Calculated results with some random noise added

GeO2 [P3121], interstitial Ti, q = +2, α-quartz by approximate r2SCAN (remark: At the highest saddle the closed shell isn't the lowest electronic state) → hopping barrier for long-range diffusion (in all three dimensions) 2.33 eV
monoclinic HfO2 [P21/c], Y substituting for Hf immediately neighbouring Al at a site normally held by Hf by approximate HSE06 → binding energy when E_F lies at mid-gap 0.05 eV
sinoite (Si2N2O), H interstitial and the H_i defect on neighbouring sites by approximate HSE06 → binding energy (positive if they attract) (H_i(-1) + H_i(+1) → H_i–H_i(0)) 2.78 eV
zinc-blende GaAs, Mn interstitial with charge +2, unpaired electrons: 5 by approximate HSE06 → migration enthalpy (in all three dimensions) 0.75 eV
rhombohedral LaAlO3, nearest-neighbor pair of a H atom at an interstitial site and a missing La atom by approximate HSE06 (remark: the host may rearrange around v_La–H_i(0)) → ε(0/-2) above the valence band maximum 0.6 eV
C [Fd-3m], nearest-neighbor pair of Mg at a C site and Be in place of one C atom by approximate HSE06 → -1/-2 thermodynamic level (from VBM) 3.39 eV
monoclinic ZrO2, F_i defect immediately neighbouring Ga at a site normally held by Zr by approximate HSE06 (remark: Ga_Zr–F_i(+1) can rearrange into a lower defect; a lower state of Ga_Zr–F_i(+1) may be missing) → energy of the +1/0 transition above the valence band top 1.01 eV
InGaZnO4 [P2/m], Hf on the In sublattice directly beside Al substituting for Zn, an ordered alloy by approximate HSE06 → equilibrium binding energy at the valence band's top -0.09 eV
wurtzite GaN, Zn_Ga substitutional defect immediately neighbouring one As atom in place of a host N atom by approximate HSE06 (remark: As_N–Zn_Ga(+3) can rearrange into a lower defect; As_N–Zn_Ga can rearrange into a lower defect) → fixed-charge binding energy for As_N(+1) + Zn_Ga(0) + 2 h⁺ → As_N–Zn_Ga(+3) 1.74 eV
litharge-type SnO, Na on the Sn sublattice and a vacancy left by a missing Sn atom side by side by approximate HSE06 → binding energy for E_F pinned at the conduction band's bottom -0.12 eV
zinc-blende CdTe, P on Te's site next to a vacancy of Cd by approximate HSE06 (remark: P_Te–v_Cd can rearrange into a lower defect) → energy released by the reaction P_Te(-1) + v_Cd(-1) → P_Te–v_Cd(-2) 0.03 eV
beta-Si3N4 [P63/m], vacancy on the silicon site paired with an O_i interstitial by approximate HSE06 (remark: v_Si–O_i(0) can rearrange into a lower defect; v_Si–O_i can rearrange into a lower defect; v_Si can rearrange into a lower defect) → neutral complex dissociation energy 3.17 eV
silicon, B atom occupying a Si site paired with Ga substituting for Si by approximate HSE06 → ε(0/-1) above the valence band maximum 0.36 eV
wurtzite AlN, one Mg atom in place of a host Al atom immediately neighbouring the H interstitial by approximate HSE06 → thermodynamic +1/0 level above the valence band 0.27 eV
hexagonal La2O3, F atom occupying an O site next to a Ge atom occupying a La site by approximate HSE06 (remark: the host may rearrange around F_O–Ge_La(-2)) → -2/-4 thermodynamic level (from VBM) 4.27 eV
θ-Al2O3 [C2/m], one Ga atom in place of a host Al atom as a nearest neighbour of a vacancy on the Al sublattice by approximate HSE06 → ε(-1/-2) referenced to the valence band edge 1.28 eV
HfZrO4 [Pc], interstitial H atom directly beside the V_Hf defect, an ordered alloy by approximate HSE06 (remark: the host may rearrange around v_Hf–H_i(0); the host may rearrange around v_Hf(-1); v_Hf can rearrange into a lower defect) → energy lowering upon pairing, v_Hf(-1) + H_i(+1) → v_Hf–H_i(0) 1.41 eV
zinc-blende AlAs, Si_Al substitution beside substitutional silicon on the aluminum sublattice by approximate HSE06 → complex binding energy, Si_Al(+1) + Si_Al(+1) → Si_Al–Si_Al(+2) -0.71 eV
cuprite Cu2O, nearest-neighbor pair of interstitial H and Cl on the O site by approximate HSE06 → -1/-2 level below the conduction band minimum -0.15 eV
α-quartz SiO2, F on O's site next to a vacancy of O by approximate HSE06 (remark: the host may rearrange around F_O(0)) → binding energy for F_O(0) + v_O(0) → F_O–v_O(0) 0.88 eV
garnet Y3Al5O12, Cl substituting O and migrating via a O vacancy carrying total charge +1 by approximate r2SCAN (remark: At the highest saddle the closed shell isn't the lowest electronic state) → migration enthalpy (in all three dimensions) 3.82 eV
rutile SnO2, Nb atom occupying a Sn site paired with a vacancy on the O site by approximate HSE06 (remark: at or just beyond a band edge in HSE06) → +1/0 level, VBM-referenced 3.59 eV
wurtzite ZnO [P63mc], Al_Zn-Cu_Zn pair by approximate HSE06 → fixed-charge binding energy for Al_Zn(+1) + Cu_Zn(0) + e⁻ → Al_Zn–Cu_Zn(0) -0.07 eV
Ag, H on interstitial sites, fcc by approximate r2SCAN → migration barrier (in all three dimensions) 0.05 eV